Output of a DFT surrogate for materials that may not exist (not calculations):

Formula & Space group & System & Method & Remark & Result \\
\hline
YPtIn & F-43m & Vac_In^{0}, In-rich chemical potentials & ML-DFT-r2SCAN & - & defect formation energy 2.1 eV \\
amorphous W52Ni48 & - & - & ML-DFT-r2SCAN & a learned potential made the glass & density 15.4 g/cm³ \\
Sc4SiS2 & I4/mmm & - & ML-r2SCAN+rVV10 & - & bulk modulus 88 GPa \\
β-Al0.25In0.5Ga1.25O3–β-AlIn0.5Ga0.5O3 heterointerface, strained to β-Al1.25Ga0.75O3 (001) & - & - & an ML model of a dielectric-dependent hybrid + spin-orbit coupling & this method failed a lab check & electron barrier from the first layer into the second 0.3 eV \\
Ba3Sb6As2P & C2/m & - & ML-r2SCAN+rVV10 & - & bulk modulus 42 GPa \\
YScH2O2 & I-42d & - & ML-DFT-r2SCAN & - & hole mass 1.1 m_e \\
Mg3Se2O & Cc & - & ML-HSE06 with spin-orbit coupling where it matters, averaged at 300 K, over all directions & - & mean hole mass in HSE06 1.5 mₑ \\
BaSr4Mg & P4/mmm & - & ML-DFT-r2SCAN & - & energy of formation 0.0 eV per atom \\
rhombohedral Ba3Nb2O8(0001) on top of hexagonal Li3P(0001) & - & - & ML-r2SCAN+rVV10 & this method failed a lab check & work of separation 1.0 J/m² \\
Sr16HoRu2O15 & Pmn21 & neutral O vacancy, O-rich & ML-DFT-r2SCAN & - & defect formation energy 6.1 eV \\
LiTlI4 & P21/c & (001) surface & ML-r2SCAN+rVV10 & - & surface energy 0.1 J/m² \\
Si4Pd3 & R-3 & - & ML-DFT-r2SCAN & - & bulk modulus 145 GPa \\
amorphous SiO2-GeO2-Al2O3 (molar ratio 43.3:39.8:17) & - & - & ML-r2SCAN with HSE06's shift & a learned potential made the glass; this method failed a lab check & predicted Tauc gap 5.2 eV \\
a-SiO2/BiO_x/a-HfO2 (3.6×10¹⁴ Bi atoms/cm² in the interlayer) & - & - & ML-DFT-r2SCAN & a learned potential made the glass; this method failed a lab check; the HfO2 is largely crystalline & threshold shift -0.72 V \\
Rb2SnCl6 & Fm-3m & - & ML-r2SCAN+D4 & - & static permittivity 5.8 \\
GaP3O9 & P2_1/c & - & ML-r2SCAN and HSE06 & - & static permittivity 5.2 \\